Rough figures, taken from calculations and perturbed at random

Q: What does approximate HSE06 give for the point defect Mg_Hf in monoclinic HfO2?
A: The transition level above valence band (0/-2) is 0.96 eV.